A fitted model's guesses for real and hypothetical materials:

According to ML-r2SCAN+rVV10, Y–Al–Hf–O glass (17.5 at.% Y, 10.2 at.% Al, 10.2 at.% Hf and 62 at.% O) (remark: a learned potential made the glass) has a Young's modulus of 129 GPa.

At the ML-r2SCAN+rVV10 level, In–Zn–Sn–O glass (21.2 at.% In, 14.1 at.% Zn, 6.2 at.% Sn and 58.4 at.% O) (remark: a learned potential made the glass) shows a Young's modulus of 108 GPa.

According to ML-r2SCAN+rVV10, B–Mg–Si–O–N glass (33.1 at.% B, 9.7 at.% Mg, 5.8 at.% Si, 11.8 at.% O and 39.5 at.% N) (remark: a learned potential made the glass) has a Young's modulus of 137 GPa.

According to ML-r2SCAN+rVV10, Si–La–O glass (29.1 at.% Si, 5.1 at.% La and 65.8 at.% O) (remark: a learned potential made the glass) has a Young's modulus of 64 GPa.

At the ML-r2SCAN+rVV10 level, amorphous Al59Ti21Si20 oxide (remark: a learned potential made the glass) shows a Young's modulus of 125 GPa.

According to ML-r2SCAN+rVV10, Al–Si–B–O–N glass (27.7 at.% Al, 9.5 at.% Si, 8.2 at.% B, 18 at.% O and 36.6 at.% N) (remark: a learned potential made the glass) has a Young's modulus of 198 GPa.

At the ML-r2SCAN+rVV10 level, amorphous Ta62N38 at 2.510 g/cm³ (remark: a learned potential made the glass) shows a Young's modulus of 277 GPa.

At the ML-r2SCAN+rVV10 level, SiN$_{0.923}$ glass (mass density 2.513 g cm⁻³) (remark: a learned potential made the glass) shows a Young's modulus of 176 GPa.

According to ML-r2SCAN+rVV10, Sc–Hf–O–N glass (32.6 at.% Sc, 10.9 at.% Hf, 28.3 at.% O and 28.3 at.% N) (remark: a learned potential made the glass) has a Young's modulus of 152 GPa.

According to ML-r²SCAN, non-crystalline TiAlSi (atomic ratio Ti:Al:Si = 38:27:35) (remark: a learned potential made the glass; the modulus is about 15% above a fully relaxed glass's) has a Young's modulus of 149 GPa.

According to ML-r2SCAN+rVV10, amorphous Co59Ta30Mg11 oxide (remark: a learned potential made the glass) has a Young's modulus of 101 GPa.

At the ML-r2SCAN+rVV10 level, Sn–Si–In–O glass (17.9 at.% Sn, 13.2 at.% Si, 2.7 at.% In and 66.2 at.% O) (remark: a learned potential made the glass) shows a Young's modulus of 90 GPa.